A fitted model's guesses for possibly hypothetical materials (not calculations)

compound	method	remark	predicted Tauc gap [eV]
amorphous W41Si27Zn25Ga7 oxide	ML-r2SCAN with HSE06's shift	a learned potential made the glass; this method failed a lab check	4.4
amorphous Al43Ge32Na25 oxide	ML-r2SCAN with HSE06's shift	a learned potential made the glass; this method failed a lab check	4.6
Hf0.69In0.17Sc0.14O1.845 glass	ML-r2SCAN with HSE06's shift	a learned potential made the glass; this method failed a lab check	4.8
K0.39Si0.32Mg0.29O1.125 glass	ML-r2SCAN with HSE06's shift	a learned potential made the glass; this method failed a lab check	5.0
amorphous Te35Pb35Si15La15 oxide	ML-r2SCAN with HSE06's shift	a learned potential made the glass; this method failed a lab check	3.6
Ta0.81Y0.19O2.31 glass	ML-r2SCAN with HSE06's shift	a learned potential made the glass; this method failed a lab check	4.7
amorphous As53In35Ga12 oxide	ML-r2SCAN with HSE06's shift	a learned potential made the glass; this method failed a lab check	3.3
Ge0.51Si0.06Te0.31Se0.12 glass	ML-r2SCAN with HSE06's shift	a learned potential made the glass; this method failed a lab check	0.5
Hf0.22Sb0.22Te0.22Se0.34 glass	ML-r2SCAN with HSE06's shift	a learned potential made the glass; this method failed a lab check	1.3
Ti0.38Pb0.33La0.16Zr0.13O1.59 glass	ML-r2SCAN with HSE06's shift	a learned potential made the glass; this method failed a lab check	3.6
Ge0.21As0.16Se0.57S0.06 glass	ML-r2SCAN with HSE06's shift	a learned potential made the glass; this method failed a lab check	1.7
amorphous Si62Ti23P15 oxide	ML-r2SCAN with HSE06's shift	a learned potential made the glass; this method failed a lab check	4.7